Rough figures, taken from calculations and perturbed at random

cubic BN, S at a site normally held by N in the first coordination shell of a single B vacancy | approximate HSE06 | binding energy (positive if they attract) (Fermi level at mid-gap): 4.12 eV
wurtzite GaN, complex of a Sc_Ga substitution and a H_i interstitial | approximate HSE06 | charge-conserving binding energy for Sc_Ga(0) + H_i(-1) → Sc_Ga–H_i(-1): 1.02 eV
monoclinic HfO2, substitutional Ti on the Hf site with the V_O defect as its nearest neighbour | approximate HSE06 | binding energy (positive if they attract) (Ti_Hf(-1) + v_O(0) → Ti_Hf–v_O(-1)): 0.64 eV
rhombohedral perovskite LaAlO3, Ca_La substitutional defect with substitutional Sr on the La site as its nearest neighbour | approximate HSE06 | fixed-charge binding energy (q = -1): 0.37 eV
cubic Sc2O3 (Ia-3), interstitial H next to interstitial H | approximate HSE06 | binding energy (Fermi level at mid-gap): -0.63 eV
α-quartz SiO2 (P3221), 1NN complex of Al at a site normally held by Si with Al on the Si sublattice | approximate HSE06 | binding energy (positive if they attract) (Fermi level at mid-gap): -1.21 eV
zinc-blende InP, Se_P-Se_P complex | approximate HSE06 | neutral-state association energy: 0.33 eV
InGaZnO4 (P2/m), complex of Hf at a site normally held by In and substitutional Si on the Ga site at nearest-neighbour separation, an ordered alloy | approximate HSE06 | binding energy when E_F lies at the conduction band's bottom: -0.26 eV
alpha-Al2O3, complex of a H atom at an interstitial site and a H interstitial | approximate HSE06 | binding energy (positive if they attract) (H_i(-1) + H_i(+1) → H_i–H_i(0)): 3.14 eV
β-Si3N4 (P63/m), C on Si's site next to Ge on Si's site | approximate HSE06 | binding energy (positive if they attract) (C_Si(0) + Ge_Si(0) → C_Si–Ge_Si(0)): -0.1 eV
diamond cubic Si, nearest-neighbour pair of a vacancy on the Si sublattice and the Si monovacancy | approximate HSE06 | reaction energy gain for v_Si(0) + v_Si(+1) → v_Si–v_Si(+1): 2.72 eV
zinc-blende ZnS (F-43m), silver in place of one zinc atom paired with chlorine at a sulfur site | approximate HSE06 | binding energy (Fermi level at the conduction band's bottom): 0.35 eV
baddeleyite (ZrO2), O_i defect paired with one O atom in an interstitial position at nearest-neighbour distance | approximate HSE06 | binding energy of the pair in charge state -4: -0.39 eV
MgO (Fm-3m), nearest-neighbor pair of a Sc_Mg substitution and N on the O site | approximate HSE06 | pair binding energy at total charge +1: 0.46 eV
Hf0.5Zr0.5O2 in hafnia's polar orthorhombic form, with Hf and Zr in alternate (001) planes, N substituting for O next to substitutional Sc on the Hf site | approximate HSE06 | binding energy for all-neutral constituents: 1.52 eV
hafnon (HfSiO4), Al on Si's site next to interstitial H | approximate HSE06 | binding energy of the pair in charge state -2: -0.1 eV
litharge-type SnO, K atom occupying a Sn site paired with Y substituting for Sn | approximate HSE06 | binding energy for all-neutral constituents: 0.6 eV
orthorhombic Si2N2O, 1NN complex of a vacancy on the O sublattice with the O monovacancy | approximate HSE06 | binding energy for v_O(0) + v_O(0) → v_O–v_O(0): -0.09 eV
zinc-blende ZnSe (F-43m), Se monovacancy directly beside the Li-on-Zn substitution | approximate HSE06 | Fermi-level-dependent binding energy at mid-gap: 0.99 eV
zinc-blende AlAs, nearest-neighbor pair of a vacant Al site and C substituting for As | approximate HSE06 (remark: C_As–v_Al can rearrange into a lower defect; v_Al can rearrange into a lower defect) | binding energy of the pair in charge state -2: -0.59 eV
rutile TiO2, V_O defect immediately neighbouring one F atom in place of a host O atom | approximate HSE06 (remark: sensitive to the host's soft mode; F_O–v_O(+3) may not be converged) | complex binding energy with E_F at the host's own trapped hole's level: -0.21 eV
2H-AlN, Li in place of one Al atom paired with O substituting for N | approximate HSE06 | binding energy of the pair in charge state 0: 1.9 eV
germanium, nearest-neighbour pair of substitutional Al on the Ge site and a vacancy on the Ge sublattice | approximate HSE06 (remark: Al_Ge–v_Ge(-2) may not be converged) | binding energy at E_F = mid-gap: 1.07 eV
wurtzite ZnO, substitutional Sn on the Zn site and Li at a site normally held by Zn side by side | approximate HSE06 (remark: Li_Zn probably holds its hole too weakly here) | complex binding energy for total charge +1: 1.13 eV